## Er₃Si₅–F-terminated diamond (111) interface
ML-r2SCAN with HSE06 band edges results
remark: this method failed a lab check; 4f levels left out
Φ_Bn: 0.70 eV

## MoSi2 on F-terminated diamond(111)
ML-r2SCAN with HSE06 band edges results
remark: this method failed a lab check
Φ_Bn: 1.10 eV

## MgB2 on Si(001)
ML-r2SCAN with HSE06 band edges results
remark: this method failed a lab check
Φ_Bn: 0.42 eV

## Er₅Ga₃–AlGaN₂ (0001̄) interface
ML-r2SCAN with HSE06 band edges results
remark: this method failed a lab check; 4f levels left out
Φ_Bn: 1.54 eV

## Sr₅Si₃–4H-SiC (0001̄) interface
ML-r2SCAN with HSE06 band edges results
remark: this method failed a lab check
Φ_Bn: 2.41 eV

## HfGa₂–AlN (0001̄) interface
ML-r2SCAN with HSE06 band edges results
remark: this method failed a lab check
Φ_Bn: 2.53 eV

## Ti₃SiC₂–GaAs (110) interface
ML-r2SCAN with HSE06 band edges results
remark: this method failed a lab check
Φ_Bn: 0.42 eV

## Hf₅Sn₃–AlGaN₂ (101̄0) interface
ML-r2SCAN with HSE06 band edges results
remark: this method failed a lab check
Φ_Bn: 1.40 eV

## NiZn–AlGaN₂ (0001) interface
ML-r2SCAN with HSE06 band edges results
remark: this method failed a lab check
Φ_Bn: 1.74 eV

## VAu₂–AlN (0001̄) interface
ML-r2SCAN with HSE06 band edges results
remark: this method failed a lab check
Φ_Bn: 2.87 eV

## YRh₅–6H-SiC (0001̄) interface
ML-r2SCAN with HSE06 band edges results
remark: this method failed a lab check
Φ_Bn: 0.92 eV

## TaNi₃–CdZnTe₂ (001) interface
ML-r2SCAN with HSE06 band edges results
remark: this method failed a lab check
Φ_Bn: 0.87 eV

## TiCr₂–CdS (0001) interface
ML-r2SCAN with HSE06 band edges results
remark: this method failed a lab check
Φ_Bn: -0.20 eV

## WRh₃–GaN (101̄0) interface
ML-r2SCAN with HSE06 band edges results
remark: this method failed a lab check
Φ_Bn: 1.29 eV

## VSn₂–ZnO (0001) interface
ML-r2SCAN with HSE06 band edges results
remark: this method failed a lab check
Φ_Bn: -0.57 eV

## ReSi on 4H-SiC(0001)
ML-r2SCAN with HSE06 band edges results
remark: this method failed a lab check
Φ_Bn: 1.31 eV